CuPd(110) on Zr-ended CaZrO3(010) (orthorhombic perovskite structure) by ML-r²SCAN+rVV10 (remark: this method failed a lab check) → work of separation 1.4 J/m²